According to ML-r²SCAN, the (130) surface of Sc2ZrO (space group No. 65) has a work function of 3.42 eV.

According to ML-r²SCAN, H8PbC10O6 (space group No. 38) has a high-frequency dielectric constant ε∞ of 3.23.

According to ML-r²SCAN, the (102) surface of CaAuCu6 (space group P4/mmm) has a work function of 3.84 eV.

According to ML-r2SCAN+rVV10, the (10-11) surface of TmBiTe3 (space group No. 166) (remark: 4f levels left out) has an ionization energy of 5.33 eV.

According to ML-HSE06 with spin–orbit coupling, GaP0.5625Sb0.4375/Sn on Si(001) (remark: this method failed a lab check) has a band offset CBM(second layer) − CBM(first layer) of -0.26 eV.

At the ML-LDA level, a neutral P vacancy in HfTiInP (space group No. 194) (P-rich conditions) shows a formation enthalpy of 4.40 eV.

According to ML-r2SCAN+rVV10, (SF3)(BF4) (space group No. 23) has a heat of formation of -2.39 eV atom⁻¹.

According to ML-HSE, HfLiRhAl (space group No. 18) has an estimated electronic band gap of 0.04 eV.